Surrogate-model predictions

estimated DFT-HSE06 run on diamond-cubic Ge [Fd-3m], C on Ge's site next to Cl on Ge's site finished: E_bind (positive = bound) for C_Ge^{0} + Cl_Ge^{1+} → (C_Ge-Cl_Ge)^{1+} = 0.92 eV
ML-estimated DFT-HSE06 run on monoclinic HfO2 [P21/c], Sn on Hf's site next to interstitial Fe finished: E_bind (positive = bound) for Sn_Hf^{0} + Fe_i^{4+} → (Sn_Hf-Fe_i)^{4+} = 0.23 eV
ML-estimated DFT-HSE06 run on wurtzite AlN, Re_Al–As_Al finished: E_bind (positive = bound) for Fermi energy at the conduction band edge = 0.38 eV
ML-DFT-HSE06 run on diamond cubic Si, Li_i–F_i finished: E_bind (positive = bound) for F_i^{1-} + Li_i^{1+} → (F_i-Li_i)^{0} = 0.89 eV
estimated DFT-HSE06 run on quartz (SiO2) [P3_221, trigonal], C_i–Al_Si finished: E_bind (positive = bound) for Al_Si^{1-} + C_i^{0} → (Al_Si-C_i)^{1-} = 0.4 eV